Surrogate-model predictions

surrogate HSE06 hybrid DFT gives interstitial vanadium next to a Bi atom occupying a Si lattice site in zinc-blende SiGe (atomically ordered alloy) (remark: shallow levels aren't counted) a double donor level (2+/1+) above E_v of 0.52 eV.
surrogate HSE06 gives an extra Fe atom between lattice sites adjacent to an interstitial Cl atom in wurtzite GaN an energy lowering upon pairing, Cl_i(0) + Fe_i(+1) → Cl_i–Fe_i(+1) of 0.85 eV.
ML-predicted HSE06 gives a P_Zn substitution beside substitutional Ba on the Zn sublattice in zinc-blende ZnS (F-43m) a binding energy (attraction positive) for Ba_Zn(0) + P_Zn(-1) → Ba_Zn–P_Zn(-1) of 0.57 eV.
ML-predicted HSE06 predicts that the P interstitial in the +3 charge state in TiO2 (anatase) has an energy barrier for diffusion (excluding formation) of 1.71 eV.
ML-estimated HSE06 gives Pd interstitial [+2] in GaAs (F-43m) (zinc-blende) a migration barrier of 0.7 eV.
surrogate HSE06 gives the Te_O-Zn_Y pair in bixbyite Y2O3 (remark: shallow levels aren't counted) a (-1/-3) level measured from the valence band maximum of 5.36 eV.
estimated HSE06 gives As migration by the interstitial mechanism in La2O3 (P-3m1) (hexagonal, charge +5) an energy barrier for diffusion (excluding formation) of 1.97 eV.
ML-HSE06 gives the K interstitial directly beside Mg at a site normally held by C in 4H-SiC a fixed-charge binding energy (q = -1) of 1.47 eV.
surrogate HSE06 gives an extra, interstitial hydrogen atom paired with an extra, interstitial nitrogen atom in β-Si3N4 a binding energy (attraction positive) for H_i(+1) + N_i(-1) → H_i–N_i(0) of 2.6 eV.
ML-HSE06 gives interstitial N next to interstitial vanadium (V, which isn't a vacancy) in InGaZnO4 (P2/m) (an ordered alloy) an association energy (isolated defects minus complex) for N_{i}^{+1} + vanadium_{i}^{+3} -> (N_{i}-vanadium_{i})^{+4} of -0.53 eV.
surrogate HSE06 gives the nearest-neighbour configuration of substitutional B on the Sr site and Fe on the Ti sublattice in tetragonal SrTiO3 (I4/mcm) (remark: shallow levels aren't counted) a +4/+2 thermodynamic level (from VBM) of 0.41 eV.
ML-HSE06 predicts that substitutional Sr on the Mo site adjacent to As on the Mo sublattice in 2H-MoS2 (P63/mmc) (remark: shallow levels aren't counted) has a ε(-1/-2) − E_V of 0.91 eV.
ML-HSE06 predicts that a complex of P on the O site and interstitial Li in c-In2O3 has a defect-pair binding energy for P_O(-1) + Li_i(+1) → P_O–Li_i(0) of 0.54 eV.
ML-estimated HSE06 gives a nearest-neighbor pair of interstitial lithium and a missing carbon atom in cubic diamond (C) a binding energy of the complex formed via v_C(-2) + Li_i(0) → v_C–Li_i(-2) of 6.71 eV.
ML-predicted HSE06 predicts that P on Se's site next to Sr on W's site in 2H-WSe2 (P63/mmc) has a binding energy (attraction positive) for P_Se(0) + Sr_W(0) → P_Se–Sr_W(0) of 0.87 eV.
ML-predicted HSE06 gives Li on Si's site next to interstitial F in α-quartz SiO2 a fixed-charge binding energy (q = +1) of 1.93 eV.
ML-predicted r2SCAN predicts that Fe atom at an interstitial site in the +2 charge state in ZrO2 (monoclinic) has a rate-limiting migration barrier of 3.24 eV.
estimated HSE06 gives interstitial C next to interstitial Si in silicon (remark: shallow levels aren't counted) a E(+1/0) − E_VBM of 0.57 eV.
surrogate HSE06 gives a nearest-neighbor pair of interstitial N and a La_Ga substitution in monoclinic Ga2O3 (remark: shallow levels aren't counted) a E(+1/0) − E_VBM of 2.35 eV.
ML-estimated HSE06 predicts that a complex of substitutional Hf on the In site and substitutional Be on the Ga site at nearest-neighbour separation in CuAu-type InGaAs2 (an ordered alloy) has a neutral complex dissociation energy of 0.88 eV.
ML-predicted HSE06 predicts that a complex of a Se_P substitution and a lithium interstitial in zinc-blende InP has a binding energy (attraction positive) for Se_P(+1) + Li_i(+1) → Se_P–Li_i(+2) of -0.4 eV.
estimated HSE06 predicts that the -1 state of vacancy-assisted P on O sites (with V_O) in α-Al2O3 has a migration enthalpy of 4.97 eV.
ML-estimated HSE06 gives a complex of lutetium substituting for hafnium and a Mg_Hf substitution in polar orthorhombic HfO2 a charge-neutral pair binding energy of 1.04 eV.
surrogate r2SCAN predicts that the La_Ga-V_Ga pair, q = -3 in GaSb (zinc-blende) has a migration enthalpy of 2.12 eV.